| Crystal | Space group | Method | Result |
|---|---|---|---|
| Co2 In1 Sc1 | Pmma, orthorhombic | ML-r2SCAN, quasi-harmonic to first order | direction-averaged linear expansion coefficient α_L(300 K) computed with the r2SCAN functional 13.1 ×10⁻⁶ K⁻¹ |
| Ag2 Li3 Pt1 Si2 | P-4m2, tetragonal | ML-DFT-r2SCAN | orientation-averaged linear expansion coefficient α(300 K) 21.1 ×10⁻⁶ K⁻¹ |
| As1 Gd2 O12 P1 Ru2 | P-3, trigonal | ML-r2SCAN, quasi-harmonic to first order | direction-averaged linear expansion coefficient α_L(300 K) computed with the r2SCAN functional 4.7 ×10⁻⁶ K⁻¹ |
| TiNb4C4 | I4/m | ML-r2SCAN, quasi-harmonic to first order | direction-averaged linear expansion coefficient α_L(300 K) computed with the r2SCAN functional 5.2 ×10⁻⁶ K⁻¹ |
| Li14Ag7MoW2 | P63/mmc | ML-DFT-r2SCAN | orientation-averaged linear expansion coefficient α(300 K) 23.5 ×10⁻⁶ K⁻¹ |
| La6Pd2O | P21/c | ML-DFT-r2SCAN | orientation-averaged linear expansion coefficient α(300 K) 11.4 ×10⁻⁶ K⁻¹ |
| TiAsTe | Immm | ML-r2SCAN+rVV10, quasi-harmonic to first order | direction-averaged linear expansion coefficient α_L(300 K) computed with the r2SCAN functional 12.5 ×10⁻⁶ K⁻¹ |
| Co1 Rh2 Sb1 | P-4m2, tetragonal | ML-DFT-r2SCAN | orientation-averaged linear expansion coefficient α(300 K) 11.0 ×10⁻⁶ K⁻¹ |
| Ba2P2SeO9 | P-1 | ML-DFT-r2SCAN | orientation-averaged linear expansion coefficient α(300 K) 13.3 ×10⁻⁶ K⁻¹ |
| Cu5 K1 O13 V3 | P-1, triclinic | ML-DFT-r2SCAN | orientation-averaged linear expansion coefficient α(300 K) 10.5 ×10⁻⁶ K⁻¹ |
| Ba1 C4 Lu4 Re2 | I4/mmm, tetragonal | ML-DFT-r2SCAN | orientation-averaged linear expansion coefficient α(300 K) 6.6 ×10⁻⁶ K⁻¹ |
| Cr8 Cu3 Hf14 W2 Zn3 | Cm, monoclinic | ML-r2SCAN, quasi-harmonic to first order | direction-averaged linear expansion coefficient α_L(300 K) computed with the r2SCAN functional 8.9 ×10⁻⁶ K⁻¹ |
| C1 Ga1 Sc3 | Pm-3m, cubic | ML-r2SCAN, quasi-harmonic to first order | direction-averaged linear expansion coefficient α_L(300 K) computed with the r2SCAN functional 7.9 ×10⁻⁶ K⁻¹ |
| Mg1 N2 Ti3 | P63/mmc, hexagonal | ML-r2SCAN, quasi-harmonic to first order | direction-averaged linear expansion coefficient α_L(300 K) computed with the r2SCAN functional 7.8 ×10⁻⁶ K⁻¹ |
| Ba2 In1 Pd3 | R-3m, rhombohedral | ML-r2SCAN, quasi-harmonic to first order | direction-averaged linear expansion coefficient α_L(300 K) computed with the r2SCAN functional 18.2 ×10⁻⁶ K⁻¹ |
| O6 Ru2 Y1 | Pbcn, orthorhombic | ML-r2SCAN+U | orientation-averaged linear expansion coefficient α(300 K) 5.0 ×10⁻⁶ K⁻¹ |
| Bi2 Ta1 Ti1 | P-1, triclinic | ML-r2SCAN, quasi-harmonic to first order | direction-averaged linear expansion coefficient α_L(300 K) computed with the r2SCAN functional 12.2 ×10⁻⁶ K⁻¹ |
| C2 Cr3 Ga1 | P63/mmc, hexagonal | ML-r2SCAN, quasi-harmonic to first order | direction-averaged linear expansion coefficient α_L(300 K) computed with the r2SCAN functional 9.2 ×10⁻⁶ K⁻¹ |
| Nb4 O15 Ra5 | P-3m1, trigonal | ML-DFT-r2SCAN | orientation-averaged linear expansion coefficient α(300 K) 13.1 ×10⁻⁶ K⁻¹ |
| Ni3 Sb4 Sc3 | I-43d, cubic | ML-r2SCAN, quasi-harmonic to first order | direction-averaged linear expansion coefficient α_L(300 K) computed with the r2SCAN functional 14.0 ×10⁻⁶ K⁻¹ |
| Cs2 Te3 Zr1 | P21/c, monoclinic | ML-r2SCAN+rVV10 | orientation-averaged linear expansion coefficient α(300 K) 24.1 ×10⁻⁶ K⁻¹ |
| B2 Mo3 O14 Th1 | P-3m1, trigonal | ML-DFT-r2SCAN | orientation-averaged linear expansion coefficient α(300 K) 8.2 ×10⁻⁶ K⁻¹ |
| ordered BaTa2Se1.5S2.5 | Pm, monoclinic | ML-r2SCAN+rVV10, quasi-harmonic to first order | direction-averaged linear expansion coefficient α_L(300 K) computed with the r2SCAN functional 7.6 ×10⁻⁶ K⁻¹ |
| Al1 Hf3 N5 | R-3m, rhombohedral | ML-r2SCAN, quasi-harmonic to first order | direction-averaged linear expansion coefficient α_L(300 K) computed with the r2SCAN functional 6.2 ×10⁻⁶ K⁻¹ |
| ScAl3Fe5N5 | P-6m2 | ML-DFT-r2SCAN | orientation-averaged linear expansion coefficient α(300 K) 7.5 ×10⁻⁶ K⁻¹ |
| RhAs2 | Pa-3 | ML-DFT-r2SCAN | orientation-averaged linear expansion coefficient α(300 K) 8.0 ×10⁻⁶ K⁻¹ |
| Na2Ti3Be3Fe2B2 | Pmc21 | ML-r2SCAN, quasi-harmonic to first order | direction-averaged linear expansion coefficient α_L(300 K) computed with the r2SCAN functional 12.5 ×10⁻⁶ K⁻¹ |
| Sr2Ti2O5 | Cc | ML-r2SCAN, quasi-harmonic to first order | direction-averaged linear expansion coefficient α_L(300 K) computed with the r2SCAN functional 9.6 ×10⁻⁶ K⁻¹ |
| Hf1 Pd3 | Pm-3m, cubic | ML-DFT-r2SCAN | orientation-averaged linear expansion coefficient α(300 K) 10.1 ×10⁻⁶ K⁻¹ |
| MgCu6Ga5 | P-3m1 | ML-r2SCAN, quasi-harmonic to first order | direction-averaged linear expansion coefficient α_L(300 K) computed with the r2SCAN functional 22.3 ×10⁻⁶ K⁻¹ |
| Ca28 N8 Pd7 Sr4 Te1 | P-4m2, tetragonal | ML-DFT-r2SCAN | orientation-averaged linear expansion coefficient α(300 K) 14.0 ×10⁻⁶ K⁻¹ |
| LaAl2Si6B3 | P3m1 | ML-r2SCAN, quasi-harmonic to first order | direction-averaged linear expansion coefficient α_L(300 K) computed with the r2SCAN functional 6.2 ×10⁻⁶ K⁻¹ |